Estimates from a network trained on simulations (not simulated directly):

According to ML-r2SCAN, a GdSi contact to 4H-SiC (0001) has an interface energy of 1.94 J/m².
According to ML-r2SCAN, a Ti₂AlC contact to BAs (001) has an interface energy of -0.06 J/m².